crystal, space group, system, theory, remark, result
"P-4m2 AlGaAs2(100) [zincblende (110)] on Fd-3m C(110), fit 3", -, -, ML-r2SCAN+rVV10 with HSE06 band edges, -, valence offset (film less substrate) -0.02 eV
Gd2NiMnO6, "R-3, no. 148", -, ML-r2SCAN+U, without LO-TO splitting, top optical phonon 658 cm⁻¹
ScZrFe2, P4/mmm, -, ML-PBEsol with spin–orbit coupling, -, resistivity at 300 K 22.7 μΩ cm
Ra2RhSbO6, "P21/c, no. 14", -, ML-r²SCAN, -, static permittivity 19.9
CaSr2Zr2Ge2, "Immm, no. 71", -, ML-r²SCAN, -, resistivity at 300 K 71 μΩ cm
Cd4MnS4Se, I-4, -, ML-r2SCAN+rVV10, without LO-TO splitting, top optical phonon 293 cm⁻¹
PbS2, "P63mc, no. 186", F incorporated on the S sublattice (FS), ML-HSE06, further charges may be stable, transition level above valence band (+1/0) 1.03 eV
a-As0.46Te0.41S0.13, -, -, ML-r2SCAN with HSE06's shift, a learned potential made the glass; this method failed a lab check, predicted Tauc gap 0.80 eV
Ti2H8C3O3, "C2, no. 5", -, ML-r2SCAN and r2SCAN+rVV10, -, electronic permittivity 3.56
"β-AlIn0.25Ga0.75O3/β-(Al0.75In0.25)2O3 heterojunction, coherently strained to (010)-oriented β-AlIn0.25Ga0.75O3", -, -, an ML model of a dielectric-dependent hybrid with spin–orbit coupling, this method failed a lab check, hole barrier from the first layer into the second 0.16 eV
"YGa2 contact to silicon(001), with segregated C", -, -, ML-r²SCAN, -, interface energy 0.82 J/m²
Sr2TiO3F2, P4/nmm, "Nb on Ti's site, in the growth that favours it most", ML-r2SCAN with HSE06 band edges, further charges may be stable, formation energy with Fermi level in mid gap -0.21 eV